Surrogate-model predictions

compound, method, remark, result
rhenium (0001)/ruthenium monosilicide (110), ML-estimated r2SCAN+rVV10, "this method has passed no lab check, and failed one on pairs that react", separation work 4.7 J/m^2
hafnium diboride (0001) on top of gold (111), ML-estimated r2SCAN+rVV10, -, ideal work of separation (W_sep) 4.3 J/m^2
P42/mnm MoO2(101) on P21/m HfSe3(001), ML-estimated r2SCAN+rVV10, this method failed a lab check: work of separation, ideal work of separation (W_sep) 0.8 J/m^2
trinickel phosphide (110) on top of gold (111), ML-estimated r2SCAN+rVV10, -, ideal work of separation (W_sep) 2.2 J/m^2
Nb₃Te (111) on top of platinum (111), ML-estimated r2SCAN+rVV10, -, ideal work of separation (W_sep) 5.1 J/m^2
P4/mmm MnIr(110) on Pm-3m VRh3(111), ML-estimated r2SCAN+rVV10, -, ideal work of separation (W_sep) 4.9 J/m^2
Hf₅Al₃N (101̄0) on top of InGaO₃ (0001), ML-estimated r2SCAN+rVV10, this method failed a lab check: work of separation, ideal work of separation (W_sep) 2.9 J/m^2
platinum (111) on top of vanadium phosphide (101̄0), ML-estimated r2SCAN+rVV10, -, ideal work of separation (W_sep) 3.7 J/m^2
P6/mmm TiB2(0001) on I41/amd Sn(100), ML-estimated r2SCAN+rVV10, -, ideal work of separation (W_sep) 3.3 J/m^2
titanium aluminide (110) on top of Ni₂In₃ (011̄1), ML-estimated r2SCAN+rVV10, -, ideal work of separation (W_sep) 2.3 J/m^2
platinum digermanide (010) on top of palladium monogermanide (011), ML-estimated r2SCAN+rVV10, -, ideal work of separation (W_sep) 2.1 J/m^2
I-4 Cu2ZnGeTe4(001) on Pnma SrZrO3(101), ML-estimated r2SCAN+rVV10, -, ideal work of separation (W_sep) 1.2 J/m^2
bcc tungsten (100) on top of thulium (0001), ML-estimated r2SCAN+rVV10, -, ideal work of separation (W_sep) 3.9 J/m^2
hexagonal cobalt (0001) on top of zirconium (0001), ML-estimated r2SCAN+rVV10, -, ideal work of separation (W_sep) 4.4 J/m^2
Ru₄Si₃ (001) on top of gadolinium niobate (110), ML-estimated r2SCAN+rVV10, this method failed a lab check: work of separation, ideal work of separation (W_sep) 1.2 J/m^2
chrome carbide (001) on top of gallium arsenide (110), ML-estimated r2SCAN+rVV10, this method failed a lab check: work of separation, ideal work of separation (W_sep) 2.7 J/m^2
silver oxide (100) on top of barium sulfide (100), ML-estimated r2SCAN+rVV10, -, ideal work of separation (W_sep) 1.8 J/m^2
Ta₂Ni (101) on top of tetragonal molybdenum dioxide (100), ML-estimated r2SCAN+rVV10, -, ideal work of separation (W_sep) 3.3 J/m^2
P63/mmc Cr2AlC(10-10) on C2/m TiO(20-1), ML-estimated r2SCAN+rVV10, -, ideal work of separation (W_sep) 1.7 J/m^2
lead fluorobromide (001) on top of SiC₂N₄ (100), ML-estimated r2SCAN+rVV10, -, ideal work of separation (W_sep) 0.4 J/m^2
NbPd₃ (001) on top of potassium magnesium fluoride (100), ML-estimated r2SCAN+rVV10, this method failed a lab check: work of separation, ideal work of separation (W_sep) 1.1 J/m^2
HoMg (100) on top of scandium trialuminide (100), ML-estimated r2SCAN+rVV10, -, ideal work of separation (W_sep) 2.5 J/m^2
P63/mmc C(0001) on P63/mmc Pm(0001), ML-estimated r2SCAN+rVV10, -, ideal work of separation (W_sep) 0.5 J/m^2
I4/mcm Mo5Si3(110) on P4132 Ta3Al2C(100), ML-estimated r2SCAN+rVV10, -, ideal work of separation (W_sep) 4.4 J/m^2
VNi₃ (112) on top of barium orthovanadate (0001), ML-estimated r2SCAN+rVV10, this method failed a lab check: work of separation, ideal work of separation (W_sep) 0.9 J/m^2
P-3m1 Pr2O2S(01-11) on P4/nmm SnO(001), ML-estimated r2SCAN+rVV10, -, ideal work of separation (W_sep) 0.4 J/m^2
gold (111) on top of gallium arsenide (111)B, ML-estimated r2SCAN+rVV10, this method failed a lab check: work of separation, ideal work of separation (W_sep) 1.8 J/m^2
zirconium nitride (100) on top of V₆Si₅ (010), ML-estimated r2SCAN+rVV10, -, ideal work of separation (W_sep) 2.3 J/m^2
titanium trialuminide (001) on top of YPt₂ (111), ML-estimated r2SCAN+rVV10, -, ideal work of separation (W_sep) 4 J/m^2
silver (100) on top of SrCuAs (101̄0), ML-estimated r2SCAN+rVV10, this method failed a lab check: work of separation, ideal work of separation (W_sep) 1.2 J/m^2
copper germanium sulfide (010) on top of Ag₂BaGeS₄ (110), ML-estimated r2SCAN+rVV10, -, ideal work of separation (W_sep) 0.8 J/m^2
silver (001)/niobium disilicide (0001), ML-estimated r2SCAN+rVV10, "this method has passed no lab check, and failed one on pairs that react", separation work 2.3 J/m^2